Estimated by a model fitted to DFT

Formula	Theory	Remark	Result
NbIr3(111)/ceria(110) junction	ML-estimated r2SCAN+rVV10	this method failed a lab check: work of separation	work of interfacial separation 1.82 J/m^2
Pd2B(101)/iron diphosphide (001) junction	ML-estimated r2SCAN+rVV10	this method failed a lab check: work of separation	work of interfacial separation 3.03 J/m^2
Fm-3m HfN(100) on P42/nmc HfO2(001)	ML-estimated r2SCAN+rVV10	this method failed a lab check: work of separation	work of interfacial separation 2.04 J/m^2
hafnium(0001) on a titanium dioxide (110) (rutile structure) substrate	ML-estimated r2SCAN+rVV10	this method failed a lab check: a work of adhesion's change between two substrates	work of separation (WoS) 3.16 J/m^2
YNiSb(110)/potassium azide (100) junction	ML-estimated r2SCAN+rVV10	-	work of interfacial separation 1.1 J/m^2
copper gallium sulfide (101)/lithium chloride (100) junction	ML-estimated r2SCAN+rVV10	-	work of interfacial separation 0.24 J/m^2
Hf3Te2(001)/YbIn(100) junction	ML-estimated r2SCAN+rVV10	-	work of interfacial separation 1.36 J/m^2
MgBe2N2(0001)/nickel phosphorus trisulfide (001) junction	ML-estimated r2SCAN+rVV10	-	work of interfacial separation 0.45 J/m^2